# Machine-learning estimates for known or invented materials (not calculations)

Ge1 N5 W3 (space group P6̄2m, no. 189) by ML-r²SCAN → cohesive energy of the solid 6.11 eV atom⁻¹
La8MnCr3Bi8 (space group Pmma) by ML-r2SCAN+rVV10 → cohesive energy of the solid 4.24 eV atom⁻¹
Sr4Sn7SbRh10 (space group P6mm) by ML-r²SCAN → cohesive energy of the solid 4.58 eV atom⁻¹
Co5 Rh1 Ru6 (space group Cmmm, no. 65) by ML-r²SCAN → cohesive energy of the solid 5.38 eV atom⁻¹
Be1 Cd1 Se1 Te1 (space group Pmm2, no. 25) by ML-r2SCAN+rVV10 → cohesive energy of the solid 3.20 eV atom⁻¹
C₁₂H₁₁FO (space group Cc, no. 9) by ML-r2SCAN+rVV10 → cohesive energy of the solid 5.06 eV atom⁻¹
Br1 H1 In1 N1 (space group P6₃mc, no. 186) by ML-r2SCAN+rVV10 → cohesive energy of the solid 3.37 eV atom⁻¹
Rb3 S3 Y1 (space group P2₁/c, no. 14) by ML-r2SCAN+rVV10 → cohesive energy of the solid 4.02 eV atom⁻¹